Compound & Symmetry & System & Theory & Result \\
\hline
As$_2$PdY$_2$ & P6$_3$/mmc, #194 & - & ML-r²SCAN+rVV10 & mean sound speed 2.92 km/s \\
Ca3Al2Ge4 & C2/m & neutral Ca vacancy, Ca-rich & ML-DFT (r2SCAN) & unrelaxed formation energy 2.77 eV \\